Q: What does an ML model of the study of a defect (r2SCAN, against HSE06's band edges) give for S on N's site in Si2ON2 [Cmc21] (remark: further charges may be stable)?
A: The E_form (mid-gap Fermi level, growth conditions favoring the defect) is 2.70 eV.

Q: What does ML-r2SCAN give for Zn2Ag4GeMoO8 [P-1, no. 2]?
A: The high-frequency dielectric constant is 6.81.

Q: What does ML-HSE06 + SOC give for a ZnxCd1−xSe (x = 0.1875)/In0.6875Ga0.3125As0.5P0.5 heterostructure on GaSb(110) (remark: this method failed a lab check)?
A: The band offset CBM(In0.6875Ga0.3125As0.5P0.5) − CBM(Zn0.1875Cd0.8125Se) is -0.28 eV.

Task: estimate the ML-r2SCAN result for Nb13Ge3 [Fm-3].
Answer: predicted band-gap energy 0.00 eV